Surrogate-model predictions

ZnSe (space group F-43m), migration of interstitial iron, zinc-blende, charge +3 by ML-predicted r2SCAN → diffusion barrier 0.76 eV
anatase (TiO2), F-on-O substitution with one S atom in place of a host O atom as its nearest neighbour by surrogate HSE06 (remark: shallow levels aren't counted) → position of the +7/+5 level above the VBM 1.66 eV
Ge, single vacancy complexed with a vanadium interstitial by ML-predicted HSE06 → pairing energy (> 0 is attractive) for (V<sub>Ge</sub>–vanadium<sub>i</sub>)<sup>1-</sup> formed from V<sub>Ge</sub><sup>2-</sup> + vanadium<sub>i</sub><sup>1+</sup> 2.65 eV
α-quartz SiO2 (space group P3221), nearest-neighbor pair of zinc in place of one silicon atom and cadmium on the silicon site by estimated HSE06 → binding energy at E_F = the conduction band's bottom -2.51 eV
zinc-blende CdTe, one N atom in place of a host Te atom as a nearest neighbour of the I_Te substitutional defect by ML-predicted HSE06 → Fermi-level-dependent binding energy at the conduction band's bottom 0.38 eV
monoclinic ZrO2 (space group P21/c), Al at a site normally held by Zr in the first coordination shell of the P_Zr substitutional defect by ML-predicted HSE06 (remark: shallow levels aren't counted) → transition level for +3/+2 relative to the VBM 0.16 eV
GaSb, Ar in interstitial configuration in the 0 charge state, zinc-blende by ML-estimated r2SCAN → hopping barrier for long-range diffusion 0.97 eV
hexagonal La2O3, complex of an extra La atom between lattice sites and Mo on the La sublattice at nearest-neighbour separation by ML-HSE06 → charge-conserving binding energy for Mo_La(0) + La_i(+2) → Mo_La–La_i(+2) 1.53 eV
α-Al2O3, Li-on-Al substitution immediately neighbouring Ga at a site normally held by Al by ML-predicted HSE06 → binding energy (positive if they attract) (Fermi level at mid-gap) 0.05 eV
HfO2 (space group Pca21), Lu on the Hf sublattice with one Be atom in an interstitial position as its nearest neighbour by ML-HSE06 → energy lowering upon pairing, Lu_Hf(-1) + Be_i(+2) → Lu_Hf–Be_i(+1) 0.52 eV
β-Ga2O3 (space group C2/m), interstitial Cr next to interstitial Ga by surrogate HSE06 → pair binding energy at total charge +1 0.84 eV
zinc-blende GaAs, Li on the Ga site paired with a Ga vacancy carrying total charge -5 by surrogate HSE06 → long-range migration barrier 1.84 eV
3C-SiC, nearest-neighbor pair of Bi at a Si site and B substituting for Si by estimated HSE06 → binding energy, neutral complex from neutral partners 2.52 eV
In0.5Ga0.5As, with In and Ga in alternate (001) planes (the real alloy is mostly random), interstitial Ru atom, q = +3 by ML-estimated r2SCAN → activation energy for migration 0.97 eV
Si2N2O (space group Cmc21), first-neighbour pair formed by an empty Si lattice site and one Ni atom in an interstitial position by ML-predicted HSE06 → reaction energy gain for v_Si(-2) + Ni_i(+1) → v_Si–Ni_i(-1) 4.88 eV
rock-salt TiN, Lu_Ti–V_Ti complex by ML-r2SCAN → long-range migration barrier 4.4 eV
hafnon, HfSiO4, nearest-neighbor pair of an iron atom occupying a hafnium site and aluminum on the silicon site by surrogate HSE06 (remark: shallow levels aren't counted) → ε(+1/0) above the valence band maximum 0.62 eV
zinc-blende InP, tantalum in place of one indium atom beside oxygen at a phosphorus site by ML-HSE06 (remark: shallow levels aren't counted) → +2/+1 ionization level above the VBM 0.48 eV
AlN (space group P63mc), -1 state of vacancy-assisted P on N sites (with V_N), wurtzite by ML-estimated r2SCAN → activation energy for migration 4.94 eV
bixbyite In2O3, Sc_In substitution beside Be at an In site by ML-estimated HSE06 → complex binding energy for total charge -1 0.08 eV
Hf0.5Zr0.5O2 in hafnia's polar orthorhombic form, with Hf and Zr in alternate (001) planes, S_O-Y_Hf pair by surrogate HSE06 → binding energy associated with S_O(+6) + Y_Hf(+1) → S_O–Y_Hf(+7) 1.38 eV
zinc-blende SiGe, Ga_Ge substitutional defect and a single P atom replacing Si on neighbouring sites, an ordered alloy by estimated HSE06 → binding energy evaluated at the conduction band's bottom 0.63 eV
diamond cubic Si (space group Fd-3m), complex of a C_i interstitial and a Li atom at an interstitial site by ML-predicted HSE06 → binding energy for C_i(-1) + Li_i(+1) → C_i–Li_i(0) 1.21 eV
SnO2 (space group P42/mnm), molybdenum hopping via vacancies, rutile, on Sn's site, paired with a vacancy of Sn, charge -2 by estimated r2SCAN → rate-limiting migration barrier 3.79 eV